Learned estimates of DFT results for real and hypothetical materials (not simulated directly).

When the In0.25Al0.625Ga0.125As–ZnTe0.4375S0.5625 heterointerface on InAs0.1875P0.8125(001) is calculated with ML-HSE06 with spin–orbit coupling (remark: this method failed a lab check), the electron barrier from the first layer into the second is 0.13 eV.
When the In0.625Ga0.375As0.5625Sb0.4375–Al0.6875Ga0.3125As0.25Sb0.75 heterointerface on InAs(110) is calculated with ML-HSE06 with spin–orbit coupling (remark: this method failed a lab check), the electron barrier from the first layer into the second is 1.00 eV.
When Hg0.3125Zn0.6875S0.3125Se0.6875/Hg0.125Zn0.875Se on GaAs(001) is calculated with ML-HSE06 with spin–orbit coupling (remark: this method failed a lab check), the electron barrier from the first layer into the second is 0.41 eV.
We ran ML-HSE06 with spin–orbit coupling on Ge/Hg0.1875Zn0.5625Cd0.25S0.4375Se0.4375Te0.125 on GaAs(001) (remark: this method failed a lab check) and found that its electron barrier from the first layer into the second is -0.37 eV.
When the Ga0.4375In0.5625As–In0.375Ga0.625As0.9375P0.0625 heterointerface on GaAs0.1875P0.8125(001) is calculated with ML-HSE06 with spin–orbit coupling (remark: this method failed a lab check), the electron barrier from the first layer into the second is 0.14 eV.
We ran ML-HSE06 with spin–orbit coupling on the In0.1875Al0.6875Ga0.125N–Ga0.8125Al0.1875N heterointerface on GaN(10−10) (remark: this method failed a lab check) and found that its electron barrier from the first layer into the second is 0.00 eV.
When the Ge0.96875Si0.03125–Zn0.875Mg0.125Se0.75Te0.25 heterointerface on GaAs(110) is calculated with ML-HSE06 with spin–orbit coupling (remark: this method failed a lab check), the electron barrier from the first layer into the second is 0.18 eV.
We ran ML-HSE06 with spin–orbit coupling on the Ge0.75Si0.25–Ge0.46875Si0.53125 heterointerface on Si0.96875Sn0.03125(001) (remark: this method failed a lab check) and found that its electron barrier from the first layer into the second is -0.11 eV.
We ran ML-HSE06 with spin–orbit coupling on the GaSb–In0.125Al0.875As0.6875P0.3125 heterointerface on GaAs(110) (remark: this method failed a lab check) and found that its electron barrier from the first layer into the second is 0.13 eV.
We ran ML-HSE06 with spin–orbit coupling on the Al0.4375In0.5625P–Al0.25Ga0.75As0.9375Sb0.0625 heterointerface on Si(001) (remark: this method failed a lab check) and found that its electron barrier from the first layer into the second is 0.18 eV.
We ran ML-HSE06 with spin–orbit coupling on the Ga0.75Al0.25As–Sn0.03125Ge0.96875 heterointerface on Si(001) (remark: this method failed a lab check) and found that its electron barrier from the first layer into the second is -0.07 eV.
We ran ML-HSE06 with spin–orbit coupling on the AlAs–Al0.1875Ga0.8125As0.75Sb0.25 heterointerface on GaAs(001) (remark: this method failed a lab check) and found that its electron barrier from the first layer into the second is 0.13 eV.
When AlAs0.25Sb0.75/InSb on InP(001) is calculated with ML-HSE06 with spin–orbit coupling (remark: this method failed a lab check), the electron barrier from the first layer into the second is -0.48 eV.
We ran ML-HSE06 with spin–orbit coupling on the Al0.125In0.875As–In0.8125Al0.1875As0.5Sb0.5 heterointerface on InAs(001) (remark: this method failed a lab check) and found that its electron barrier from the first layer into the second is 0.36 eV.
When In0.6875Ga0.3125As0.75P0.25/GaP0.5Sb0.5 on GaAs(001) is calculated with ML-HSE06 with spin–orbit coupling (remark: this method failed a lab check), the electron barrier from the first layer into the second is 0.72 eV.
When the In0.3125Al0.6875As0.125P0.875–In0.375Al0.625As0.25Sb0.75 heterointerface on InP(001) is calculated with ML-HSE06 with spin–orbit coupling (remark: this method failed a lab check), the electron barrier from the first layer into the second is 0.42 eV.
We ran ML-HSE06 with spin–orbit coupling on the Al0.625Ga0.375As0.25P0.75–Al0.3125In0.6875P heterointerface on Al0.125Ga0.875P(001) (remark: this method failed a lab check) and found that its electron barrier from the first layer into the second is 0.00 eV.
We ran ML-HSE06 with spin–orbit coupling on the Al0.75In0.25P–Mg0.9375Hg0.0625S heterointerface on GaAs(001) (remark: this method failed a lab check) and found that its electron barrier from the first layer into the second is 0.13 eV.
We ran ML-HSE06 with spin–orbit coupling on In0.625Al0.375As0.6875P0.3125/Al0.375Ga0.625As on InP(001) (remark: this method failed a lab check) and found that its electron barrier from the first layer into the second is 0.09 eV.
We ran ML-HSE06 with spin–orbit coupling on the GaP–Al0.8125In0.1875P heterointerface on Si(110) (remark: this method failed a lab check) and found that its electron barrier from the first layer into the second is -0.43 eV.
When the Sn0.0625Ge0.9375–Si heterointerface on Ge(001) is calculated with ML-HSE06 with spin–orbit coupling (remark: this method failed a lab check), the electron barrier from the first layer into the second is -0.74 eV.
We ran ML-HSE06 with spin–orbit coupling on the Cd0.4375Zn0.5625Se–Zn0.6875Cd0.3125S0.3125Se0.6875 heterointerface on GaAs0.1875Sb0.8125(001) (remark: this method failed a lab check) and found that its electron barrier from the first layer into the second is 0.11 eV.
We ran ML-HSE06 with spin–orbit coupling on the InP0.75As0.25–CdS0.1875Se0.0625Te0.75 heterointerface on MgTe(110) (remark: this method failed a lab check) and found that its electron barrier from the first layer into the second is 0.75 eV.
When the Al0.25In0.75As–Ga0.8125In0.1875Sb heterointerface on CdS0.4375Se0.5625(110) is calculated with ML-HSE06 with spin–orbit coupling (remark: this method failed a lab check), the electron barrier from the first layer into the second is 0.61 eV.
When the Ga0.8125In0.1875As–Al0.625Ga0.375As0.9375Sb0.0625 heterointerface on Al0.375Ga0.625As0.75P0.25(110) is calculated with ML-HSE06 with spin–orbit coupling (remark: this method failed a lab check), the electron barrier from the first layer into the second is 0.22 eV.
We ran ML-HSE06 with spin–orbit coupling on the In0.125Al0.0625Ga0.8125As0.125Sb0.875–Al0.9375Ga0.0625As0.1875Sb0.8125 heterointerface on GaSb(001) (remark: this method failed a lab check) and found that its electron barrier from the first layer into the second is 0.50 eV.
When the Ge–Ge0.53125Si0.46875 heterointerface on Si0.6875Ge0.3125(001) is calculated with ML-HSE06 with spin–orbit coupling (remark: this method failed a lab check), the electron barrier from the first layer into the second is -0.19 eV.
When the In0.3125Ga0.6875As0.8125Sb0.1875–AlSb0.5625P0.4375 heterointerface on InP(110) is calculated with ML-HSE06 with spin–orbit coupling (remark: this method failed a lab check), the electron barrier from the first layer into the second is 0.61 eV.
When the GaSb0.3125As0.6875–Ga0.1875In0.8125As heterointerface on In0.625Al0.375As(001) is calculated with ML-HSE06 with spin–orbit coupling (remark: this method failed a lab check), the electron barrier from the first layer into the second is -0.41 eV.
When the HgSe–AlSb0.25As0.75 heterointerface on AlAs0.3125Sb0.6875(001) is calculated with ML-HSE06 with spin–orbit coupling (remark: this method failed a lab check), the electron barrier from the first layer into the second is 1.34 eV.
When the Ga0.4375In0.5625As–AlAs heterointerface on GaAs(001) is calculated with ML-HSE06 with spin–orbit coupling (remark: this method failed a lab check), the electron barrier from the first layer into the second is 0.53 eV.
When the Ga0.5625Al0.4375As–Ga0.0625Al0.9375As heterointerface on GaAs0.5Sb0.5(001) is calculated with ML-HSE06 with spin–orbit coupling (remark: this method failed a lab check), the electron barrier from the first layer into the second is -0.03 eV.